Surrogate-model predictions for materials that may not exist (not simulated directly):

hexagonal Ba6RhSb2 (P-62m)
functional: ML-r2SCAN
maximum plasma energy ħω_p: 1.67 eV

triclinic Ra4Sb9P2H18Cl3F (P-1)
functional: ML-r2SCAN+rVV10 shifted to the HSE06 gap
direct-transition absorption onset at α = 1 × 10⁴ cm⁻¹: 1.39 eV

α-KGW
functional: ML-r2SCAN
elastic modulus c33: 198 GPa

triclinic C7H9CuNO7P2 (P-1)
functional: ML-r2SCAN+rVV10
energy separation between the two highest valence bands: 0.093 eV

monoclinic Ca3Al2As4 (C2/c), Dy incorporated on the Al sublattice, in the growth that favours it most
functional: ML-r2SCAN with HSE06 band edges
remark: further charges may be stable
defect formation energy of the +2 charge state for EF at the valence band edge: 2.19 eV

rhombohedral InKV2Cl8 (R-3)
functional: ML-r2SCAN+U+rVV10 shifted to the HSE06 gap
optical birefringence (λ → ∞): 0.0254

trigonal Y2Mg5Mn2Ag5 (P3m1)
functional: ML-r2SCAN
spectral extent of optical hyperbolicity: 0.000 eV

hexagonal AlCrO4F (P6_3/mmc)
functional: ML-r2SCAN shifted to the HSE06 gap
estimated excess of the optical onset over the energy gap: 0.145 eV

triclinic C20H16N4O16Ba2 (P-1)
functional: ML-r2SCAN+rVV10
longitudinal wave speed cL: 4.29 km s⁻¹

trigonal BaCaCu2Ge2 (P-3m1)
functional: ML-r2SCAN
interband contribution to ε2 at 5 eV: 6.61

CaCoSn2O6 (C2/c)
functional: ML-r2SCAN+U
electron mass parallel to the c-axis: 0.32 m_0

CaCu3Cr2As2O12 (Pn-3)
functional: ML-r2SCAN
Curie-Weiss temperature θCW: -134 K